1. amorphous Bi53Ba47 oxide: ML-r2SCAN+rVV10 (remark: a learned potential made the glass) energy of formation ΔEf -2.0 eV per atom
2. TiN (100)/Nb4AlC3 (0001) junction: ML-r2SCAN+rVV10 (remark: this method failed a lab check) ideal work of separation (W_sep) 2.6 J m⁻²
3. RbUO3Br [P21/m], (010) surface: ML-r2SCAN+rVV10 ionization potential (IP) 6.5 eV
4. amorphous La65In17Sn11Ga7 oxide: ML-r2SCAN (remark: a learned potential made the glass) low-frequency dielectric constant 22
5. amorphous Ge8As9Te36Se47: ML-r2SCAN with HSE06's shift (remark: a learned potential made the glass; this method failed a lab check) estimated optical band gap Eg from the Tauc plot 1.0 eV
6. tetragonal Zr9Si6W4N28 [I4/m]: ML-HSE06 high-frequency relative permittivity 7.8
7. hexagonal Ag5HIN [P63mc]: ML-r2SCAN bulk modulus B 58 GPa
8. Rb3Nd(BO3)2 [P21/c]: ML-r2SCAN bulk modulus B 52 GPa
9. tetragonal Co2RhSi2 [P4/mbm], (111) slab: ML-r2SCAN work function φ 4.8 eV
10. orthorhombic CaAg2SiSe4 [Pmn21]: ML-r2SCAN+rVV10 electron effective mass m* 0.23 m_e
11. La3Cu3Bi4 [I-43d], (100) surface, from the bulk band edges: ML-r2SCAN ionization potential (IP) 3.8 eV
12. a-Nd0.8Si0.2O0.36N0.83 on 4H-SiC: ML-r2SCAN with hybrid band edges (remark: a learned potential made the glass; this method failed a lab check; 4f levels left out) conduction-band offset ΔEc (insulator minus the semiconductor) -0.3 eV
13. In0.875Ga0.125As/In0.9375Ga0.0625P on In0.75Al0.25As(001): ML-HSE06 + SOC (remark: this method failed a lab check) barrier height for electrons going from the first layer to the second layer 0.5 eV
14. BP [F-43m], Sb on P's site: an ML model of the study of a defect (r2SCAN, against HSE06's band edges) (remark: further charges may be stable) E_form (mid-gap Fermi level, growth conditions favoring the defect) 2.0 eV
15. monoclinic Sc3Ni7Si4 [C2/m]: ML-r2SCAN resistivity ρ at 300 K 48 μΩ-cm
16. Mg (0001)/ZnO (0001)A junction: ML-r2SCAN+rVV10 (remark: this method failed a lab check) ideal work of separation (W_sep) 2.5 J m⁻²